| Crystal | Functional | Specific interfacial energy [J/m2] |
|---|---|---|
| Ta3Sb on GaN(0001) | ML-DFT (r2SCAN) | 0.5 |
| GaN(0001) covered by NbH$_2$ | ML-DFT (r2SCAN) | -0.1 |